Calculated results with some random noise added

cubic diamond (carbon), NV center
functional: approximate HSE06 hybrid DFT
E_b (N_C′ + V_C′ → (N_C–V_C)′′, isolated defects minus complex): 3.96 eV

orthorhombic disilicon dinitride oxide, Sb_i migration, singly negative
functional: approximate r2SCAN meta-GGA
migration energy along [0 0 1]: 0.71 eV

rhombohedral LAO, lanthanum–oxygen divacancy
functional: approximate HSE06 hybrid DFT
E_b (Fermi energy at the conduction band edge, isolated defects minus complex): -0.06 eV

molybdenite (molybdenum disulphide) (P63/mmc), defect pair of niobium at the molybdenum position and selenium at the sulfur position
functional: approximate HSE06 hybrid DFT
E_b (Nb_Mo′ + Se_S^{×} → (Nb_Mo–Se_S)′, isolated defects minus complex): 0.29 eV